Ca8 O17 P2 Ti2 (P63/mmc, no. 194), at 300 K by ML-DFT (r2SCAN) => median v_g (heat carriers) 3.37 km/s